| Formula | Space group | System | Functional | Remark | Result |
|---|---|---|---|---|---|
| TiNi$_{2}$Ga in contact with CdZnTe$_{2}$(110) | - | - | ML-r²SCAN with HSE06 band edges | this method failed a lab check | n-type Schottky barrier height 0.4 eV |
| MnCrO$_{4}$ | No. 13 | - | ML-r²SCAN+U+rVV10, with HSE06's ε∞ | - | static ε$_{r}$ 23 |
| Tl$_{5}$In$_{3}$Ga$_{2}$Cu$_{10}$Te$_{20}$ | No. 129 | temperature: 300 | ML-r²SCAN | - | κ$_{L}$ (avg., isotopically pure, 300 K, r2SCAN-BTE) 0.4 W m⁻¹ K⁻¹ |
| Ni3Mo2N4 | P2/m | - | ML-r²SCAN | - | elastic shear modulus 117 GPa |
| amorphous Sc0.6Ge0.4O1.7 on 4H-SiC | - | - | ML-r²SCAN with hybrid band edges | a learned potential made the glass; this method failed a lab check | conduction band offset (Sc$_{0.6}$Ge$_{0.4}$O$_{1.7}$ minus 4H-SiC) 0.6 eV |
| Sr$_{2}$NiIr$_{3}$Sb$_{4}$ | No. 115 | - | ML-r²SCAN | - | Drude plasma frequency 3.8 eV |
| KLaNd$_{2}$Ag$_{2}$Se$_{6}$ | No. 63 | - | ML-r²SCAN+rVV10, without spin-orbit coupling, averaged at 300 K, over all directions | - | ⟨m$_{h}$*⟩ 0.7 m_e |
| Cd$_{4}$MnFe$_{4}$Al$_{6}$S$_{20}$ | No. 121 | - | ML-r²SCAN | - | formation energy per atom -0.9 eV per atom |